However they are worded, all statements below give machine-learned estimates of the named method's results, not calculations or measurements. Some random noise has been added.

In the ML-HSE06 description of Hf at a site normally held by Si and the Pt_Si substitutional defect on neighbouring sites in Si, the neutral-state binding energy is 1.7 eV.
In the ML-HSE06 description of the nearest-neighbour configuration of Ga substituting for Si and one Ag atom in an interstitial position in silicon, the pairing energy (isolated neutral defects minus neutral pair, positive if bound) is 1.36 eV.
We report the ML-r2SCAN solute segregation energy (energy with the dopant at its preferred interface site less that with it in the semiconductor) for In substituting for Si at the junction of Hf5Ge3 and Si(001) (remark: an idealized interface) as -1.3 eV.
ML-HSE06 puts the binding energy (energy released when two neutral defects form a neutral pair) for the 1NN complex of Bi at a site normally held by O with As on the O sublattice in α-Al2O3 at about 2.15 eV.
ML-r2SCAN bulk-to-interface segregation energy for the Li/SiGe(110) heterointerface hosting the Ru_i defect (remark: an idealized interface): -0.9 eV.
